Machine-learning estimates, not calculations

Within surrogate r2SCAN+rVV10, the Ba(110)–Sr-terminated SrVO₃(001) interface (remark: this method has passed no lab check, and failed one on pairs that react) is found to have a work of separation of 0.8 J/m2.
Within surrogate r2SCAN+rVV10, a film of tetragonal Nb₅Te₄(110) on cubic ThN(100) is found to have a work of separation of 1.3 J/m2.
a film of cubic NiMnSb(100) on hexagonal LaGa₂(10-12) was studied in surrogate r2SCAN+rVV10, where its work of separation equals 2.6 J/m2.
Within surrogate r2SCAN+rVV10, a film of rhombohedral MoS₂(0001) on cubic Ge(110) is found to have a work of separation of 0.3 J/m2.
a film of face-centered cubic Pd(100) on orthorhombic perovskite NaMgF₃(101) was studied in surrogate r2SCAN+rVV10 (remark: this method failed a lab check: work of separation), where its work of separation equals 0.7 J/m2.
a film of orthorhombic NiFe₂O₄(100) [spinel (110)] on orthorhombic GdScO₃(001) was studied in surrogate r2SCAN+rVV10, where its work of separation equals 3.1 J/m2.
a film of CrSi2-type TaGe₂(0001) on cubic CeO₂(111) was studied in surrogate r2SCAN+rVV10 (remark: this method failed a lab check: work of separation), where its work of separation equals 1.9 J/m2.
Within surrogate r2SCAN+rVV10, a film of cubic LaMg₂(111) on hexagonal TaB₂(0001) is found to have a work of separation of 3.9 J/m2.
Within surrogate r2SCAN+rVV10, a film of tetragonal Ba₂HfS₄(001) on cubic SnTe(100) is found to have a work of separation of 0.5 J/m2.
Ima2 Ca2Ga2O5(010) on Pbcn CaNb2O6(010) was studied in surrogate r2SCAN+rVV10, where its work of separation equals 1.8 J/m2.
a film of monoclinic Hf₂Te(100) on SiO₂(100) [I-42d] was studied in surrogate r2SCAN+rVV10 (remark: this method failed a lab check: work of separation), where its work of separation equals 2.1 J/m2.
Within surrogate r2SCAN+rVV10, a film of monoclinic ZrTe₃(001) on orthorhombic SiS₂(010) (remark: this method failed a lab check: work of separation) is found to have a work of separation of 0.2 J/m2.
Within surrogate r2SCAN+rVV10, a film of α-Co₂Si(101) on monoclinic Y₂Si₂O₇(010) (remark: this method failed a lab check: work of separation) is found to have a work of separation of 1.8 J/m2.
the Fe(110)–α-cristobalite-structured SiO₂(001) interface was studied in surrogate r2SCAN+rVV10 (remark: this method failed a lab check: a work of adhesion's change between two substrates), where its work of separation equals 2.3 J/m2.
Within surrogate r2SCAN+rVV10, a film of orthorhombic Fe₃Al₂Si₄(001) on rhombohedral NaYS₂(0001) (remark: this method failed a lab check: work of separation) is found to have a work of separation of 0.4 J/m2.
I-42d ZnSnP2(100) on F-43m ZnS(100) was studied in surrogate r2SCAN+rVV10, where its work of separation equals 0.9 J/m2.
a film of hexagonal Cr₂AlC(0001) on cubic TiIr₃(110) was studied in surrogate r2SCAN+rVV10, where its work of separation equals 5.5 J/m2.
a film of CuAu-type NbIr(101) on cubic CdTe(100) was studied in surrogate r2SCAN+rVV10 (remark: this method failed a lab check: work of separation), where its work of separation equals 1.6 J/m2.
P63mc GaN(10-10) on P-31m CaSb2O6(10-12) was studied in surrogate r2SCAN+rVV10, where its work of separation equals 1.8 J/m2.
Pm-3m NiAl(110) on I4/mmm ZrAl3(001) was studied in surrogate r2SCAN+rVV10, where its work of separation equals 3 J/m2.
a film of tetragonal Ba₂ZnN₂(101) on B1 LiH(100) was studied in surrogate r2SCAN+rVV10, where its work of separation equals 0.5 J/m2.
a film of tetragonal Hf₃Ge(110) on tetragonal ZnGa₂S₄(100) was studied in surrogate r2SCAN+rVV10 (remark: this method failed a lab check: work of separation), where its work of separation equals 2.6 J/m2.
a film of body-centered cubic Nb(111) on hexagonal ScB₂(10-11) was studied in surrogate r2SCAN+rVV10, where its work of separation equals 3.6 J/m2.
a film of cubic Ir(100) on cubic RuAl(100) was studied in surrogate r2SCAN+rVV10, where its work of separation equals 5.6 J/m2.